Surrogate-model predictions

{"compound": "P-6m2 TaN(10-10) on Cm AlGa3N4(010) [wurtzite (11-20)]", "method": "ML-predicted r²SCAN+rVV10", "remark": "this method failed a lab check: work of separation", "work of separation [J/m²]": 1.14}
{"compound": "I4/mmm Y2BiO2(001) on I-4 ZnAl2Se4(100)", "method": "ML-predicted r²SCAN+rVV10", "remark": "this method failed a lab check: work of separation", "work of separation [J/m²]": 1.81}